{"formula": "Sr5Ca5Mo6O28", "sg": "P21/c", "xc": "ML-r2SCAN", "speed of longitudinal sound waves [km/s]": 5.27}
{"formula": "Mn11ZnB8", "sg": "P2/m", "xc": "ML-r2SCAN", "speed of longitudinal sound waves [km/s]": 7.49}
{"formula": "Pd2RuZr", "sg": "I-4m2", "xc": "ML-r2SCAN", "speed of longitudinal sound waves [km/s]": 5.35}
{"formula": "AlAuPt2Sc4", "sg": "R-3m", "xc": "ML-r2SCAN", "speed of longitudinal sound waves [km/s]": 4.42}
{"formula": "LiNiY2", "sg": "Amm2", "xc": "ML-r2SCAN", "speed of longitudinal sound waves [km/s]": 4.02}
{"formula": "GeIn2Sr8", "sg": "C2/m", "xc": "ML-r2SCAN", "speed of longitudinal sound waves [km/s]": 3.13}
{"formula": "Cu2Pd3", "sg": "I4/mmm", "xc": "ML-r2SCAN", "speed of longitudinal sound waves [km/s]": 4.75}
{"formula": "GaLa2Pt2", "sg": "Immm", "xc": "ML-r2SCAN", "speed of longitudinal sound waves [km/s]": 3.50}
{"formula": "Y4RuCu2Sn", "sg": "R-3m", "xc": "ML-r2SCAN", "speed of longitudinal sound waves [km/s]": 4.34}
{"formula": "Pd5ScTe", "sg": "P4/mmm", "xc": "ML-r2SCAN", "speed of longitudinal sound waves [km/s]": 4.46}
{"formula": "Mg2NiO12Te3", "sg": "R-3m", "xc": "ML-r2SCAN+U", "speed of longitudinal sound waves [km/s]": 6.58}
{"formula": "Zn3Pd2", "sg": "R-3m", "xc": "ML-r2SCAN", "speed of longitudinal sound waves [km/s]": 4.46}
{"formula": "Sb5Sc6Se", "sg": "C2/m", "xc": "ML-r2SCAN", "speed of longitudinal sound waves [km/s]": 4.95}
{"formula": "F2MgMn2O8Se2", "sg": "P-1", "xc": "ML-r2SCAN+U", "speed of longitudinal sound waves [km/s]": 5.17}
{"formula": "Na4NbO4", "sg": "I4/mmm", "xc": "ML-r2SCAN", "speed of longitudinal sound waves [km/s]": 5.59}
{"formula": "Ru3Sc2Ta", "sg": "Cmmm", "xc": "ML-r2SCAN", "speed of longitudinal sound waves [km/s]": 5.66}